# A fitted model's guesses for real and hypothetical materials

ML-r²SCAN+rVV10 gives triclinic BeAu2(PbN)8·8H2O [P-1] a bulk modulus of 26.5 GPa.

ML-HSE gives the Vac_{N} defect in cubic KBa4B3N6 [Im-3m] (remark: further charges may be stable) a transition level above valence band (+1/0) of 2.78 eV.

ML-r²SCAN gives monoclinic SrBaAlAsO6 [P2_1] an energy of formation of -2.64 eV/atom.

ML-r²SCAN+rVV10 predicts that Rb2KPuBr6 [Fm-3m] has a mean electron mass of 20.1 m_e.

ML-r²SCAN+rVV10 with HSE06 band edges gives Ir(001) on NaF(001) (rock salt structure) an electron barrier of 4.92 eV.

ML-r²SCAN gives Mg2NbN3 [I4/m] a predicted band gap of 2.34 eV.

ML-r²SCAN+rVV10 predicts that Pmmn TaNi3(010) on Ima2 Ca2Al2O5(010) (remark: this method failed a lab check) has a work of separation of 2.27 J/m².

ML-r²SCAN predicts that the (02-21) face of rhombohedral Sc-Bi compound Sc7Bi [R-3] has a work function of 3.30 eV.